ferroelectric orthorhombic HfO2(100)/tetragonal MnF2(101) interface
functional: ML-r2SCAN+rVV10 with HSE06 band edges
valence offset (film less substrate): -1.1 eV